Estimates, from a fitted model

Table. ML-estimated Debye temperature θ_D [kelvins].
Ni2AgBi2 = 174
CaYbAl2Pd = 253
KOs2Si2 (I4/mmm, #139) = 266
Yb3As3Ir2 (Cmcm) = 214
Mg0.6As0.4Pd1.25Sb = 219
As4S = 193
Ga20.5Mo4S0.5 = 266
Mn3Ti2Si3O12 = 602
RbTaS6 = 186
SmPSe (P4/nmm) = 296
ZrMg2As2 = 341
CoAl2Ni9 = 463
Ho4MgRh (F-43m) = 196
SnB5H11C3 = 315
CoGdGe = 307
Co12As7Pd2 = 330
SFRO (Fm-3m, #225) = 403
EuGe4 = 271
AlV2C0.9O0.1 = 667
Tb2P7Pd12 = 255
NbNiSn = 322
Ba3Tm = 112
Tl2Cu = 137
Nb2AlB = 550
V0.6678Fe0.247Rh0.0352Ni0.05 = 488
Fe0.95Ru0.05 = 454
Ta0.93Zr0.07 (Im-3m, #229) = 258
AuCo4Lu = 294
Al2Ir = 413
TmMo2Os2C = 327
ZrReIr = 311
Pr2FeReO6 (Fm-3m, #225) = 370